These calculated values have been blurred a little, so none is exact

| formula | space group | case | method | remark | migration barrier (along [0 0 1]) [eV] |
|---|---|---|---|---|---|
| ZrO₂ | No. 14 | vacancy-mediated aluminum diffusion on the zirconium sublattice, monoclinic, q=-5 | approximate DFT (r2SCAN) | The guest and the vacancy have formal charges of one sign, so they may repel, and be kept together only by the definition | 1.86 |